Machine-learning estimates, not calculations

At the estimated r2SCAN+rVV10 level, orthorhombic V2C(010) on top of monoclinic YNbO4(22-1) (remark: this method failed a lab check: work of separation) shows a separation work of 2.54 J/m^2. At the estimated r2SCAN+rVV10 level, cubic Al(111) on top of monoclinic Al2Ge2O7(100) (remark: this method failed a lab check: work of separation) shows a separation work of 1.59 J/m^2. At the estimated r2SCAN+rVV10 level, Fdd2 Sr3P4(100) on Pbca PdSe2(001) shows a separation work of 0.79 J/m^2. According to estimated r2SCAN+rVV10, Pa-3 FeS2(100) on P21/m HfSe3(001) has a separation work of 0.35 J/m^2. According to estimated r2SCAN+rVV10, I4/mmm Hf3Te2(001) on Pm-3m Ti3AlN(110) has a separation work of 1.81 J/m^2. At the estimated r2SCAN+rVV10 level, orthorhombic PdF4(110) on top of rhombohedral MgPSe3(0001) shows a separation work of 0.46 J/m^2. According to estimated r2SCAN+rVV10, hexagonal Ru(10-11) on top of cubic ErMg(110) has a separation work of 4.12 J/m^2. According to estimated r2SCAN+rVV10, orthorhombic ZrSi2(010) on top of tetragonal CuBSe2(110) (remark: this method failed a lab check: work of separation) has a separation work of 1.65 J/m^2.